{"formula": "Mg3Te4Tl2", "sg": "Pnma", "xc": "ML-r2SCAN+rVV10", "hole mass [m_e]": 0.80}